All values below are estimates from a machine-learned model of what the named method would give, not calculations or measurements. Some random noise has been added.

[ML-HSE06] The incremental binding energy (separate cluster and interstitial minus the combined complex, all neutral) for the complex formed when a single Ni interstitial joins a vacancy with two Be on neighbouring lattice sites in Si is 2.2 eV.
The ML-HSE06 functional places the pairing energy (neutral pair from neutral constituents, positive = bound) for a vacancy of Si next to Pt on Si's site in ZrSiO4 (I41/amd) at 4.6 eV.
With exchange and correlation described by ML-r2SCAN, the segregation energy (negative when the best interface site is more stable than a site inside the semiconductor) for Cr at an interstitial site at the interface between Nb3Au2 and Ge(111) (remark: an idealized interface) is -2.5 eV.
The work of separation (relaxed separated slabs minus the joined interface, per unit area, with the impurity on its preferred side) obtained with ML-r²SCAN+rVV10 for an overlayer of RuAl(110) on YF3(111) with 9.2 atoms/nm² of N at the buried interface (remark: this method failed a lab check: a work of adhesion's change between two substrates) is 0.78 J m⁻².
This section concerns the complex formed when interstitial Cu joins the vacancy-dopant cluster Zn3V in Ge, whose capture energy (drop in energy on adding one neutral interstitial to the neutral cluster) in ML-HSE06 is about 1.6 eV.
